Machine-learning estimates, not calculations

ML-r²SCAN+rVV10 run on cubic NiAl(110) on hexagonal CaIn2P2(0001) (remark: this method failed a lab check: work of separation) finished: work of separation = 2.1 J/m²
ML-r²SCAN+rVV10 run on tetragonal Cu2WS4(001) on cubic CaO(100) finished: work of separation = 0.3 J/m²